# Machine-learning estimates for real and hypothetical materials (not calculations)

Crystal; Symmetry; Functional; Remark; Result
Co2Mn; I4/mmm; ML-r2SCAN; -; incompressibility 172 GPa
WN(10-10)/Ge(100) interface, fit 2; -; ML-r2SCAN+rVV10; this method failed a lab check; work of separation per unit area 1.1 J m-2